Surrogate-model predictions

Compound	Symmetry	System	Theory	Remark	Result
alpha-quartz silica	P3$_{2}$21	complex of the vanadium interstitial and Cd substituting for Si	ML-hybrid DFT (HSE06)	shallow levels aren't counted	(1+/0) thermodynamic transition level above the valence band edge 2.93 eV
4H-SiC	-	nearest-neighbor pair of interstitial Co and a N atom occupying a C site	ML-estimated HSE06	shallow levels aren't counted	location of ε(+2/+1) above the valence band edge 1.77 eV
rutile GeO2	-	S on O's site next to interstitial Mn	estimated HSE06	shallow levels aren't counted	transition level for +1/0 relative to the VBM 3.29 eV